Rough figures, taken from calculations and perturbed at random

Formula  Symmetry  Case  Method  E_B (neutral) [eV]
HfO2  Pca21  Ti_Hf-H_i complex  approximate HSE06  2.03